Formula	Theory	Remark	Result
Mg0.1875Zn0.8125Se/Mg0.6875Zn0.3125Se heterojunction grown on InP(001)	ML-HSE06 with spin–orbit coupling	this method failed a lab check	hole barrier from Zn0.8125Mg0.1875Se into Zn0.3125Mg0.6875Se 0.50 eV
Ge0.9375Si0.0625/Ge heterojunction grown on Si0.5Ge0.5(110)	ML-HSE06 with spin–orbit coupling	this method failed a lab check	hole barrier from Si0.0625Ge0.9375 into Ge -0.07 eV
InP0.5As0.5/InSb0.3125P0.6875 heterojunction grown on InP(001)	ML-HSE06 with spin–orbit coupling	this method failed a lab check	hole barrier from InAs0.5P0.5 into InP0.6875Sb0.3125 -0.45 eV
InAs/In0.4375Al0.5625As0.1875Sb0.8125 heterojunction grown on CdTe(001)	ML-HSE06 with spin–orbit coupling	this method failed a lab check	hole barrier from InAs into In0.4375Al0.5625As0.1875Sb0.8125 -0.11 eV
Ge0.375Si0.625/Ge0.65625Si0.34375 heterojunction grown on Si0.5Ge0.5(001)	ML-HSE06 with spin–orbit coupling	this method failed a lab check	hole barrier from Si0.625Ge0.375 into Si0.34375Ge0.65625 -0.24 eV
Ge/GaSb0.5625As0.4375 heterojunction grown on Si0.25Ge0.75(001)	ML-HSE06 with spin–orbit coupling	this method failed a lab check	hole barrier from Ge into GaAs0.4375Sb0.5625 -0.10 eV
Hg0.0625Mg0.9375S0.625Te0.375/Al0.4375In0.5625P heterojunction grown on GaSb(001)	ML-HSE06 with spin–orbit coupling	this method failed a lab check	hole barrier from Hg0.0625Mg0.9375S0.625Te0.375 into In0.5625Al0.4375P -0.56 eV
Ge/Ga0.6875Al0.3125As heterojunction grown on GaAs0.75P0.25(001)	ML-HSE06 with spin–orbit coupling	this method failed a lab check	hole barrier from Ge into Al0.3125Ga0.6875As 0.79 eV
In0.875Al0.125As/InP on AlSb(001)	ML-HSE06 with spin–orbit coupling	this method failed a lab check	hole barrier from In0.875Al0.125As into InP 0.19 eV
In0.1875Ga0.8125N/ZnO on GaN(0001)	ML-HSE06 with spin–orbit coupling	this method failed a lab check	hole barrier from In0.1875Ga0.8125N into ZnO 0.12 eV
In0.125Al0.4375Ga0.4375P0.875Sb0.125/Ga0.25Al0.75As heterojunction grown on Ge(110)	ML-HSE06 with spin–orbit coupling	this method failed a lab check	hole barrier from In0.125Al0.4375Ga0.4375P0.875Sb0.125 into Al0.75Ga0.25As 0.08 eV
In0.3125Ga0.6875As0.375Sb0.625/In0.25Ga0.75As0.5625Sb0.4375 on InAs(001)	ML-HSE06 with spin–orbit coupling	this method failed a lab check	hole barrier from In0.3125Ga0.6875As0.375Sb0.625 into In0.25Ga0.75As0.5625Sb0.4375 0.04 eV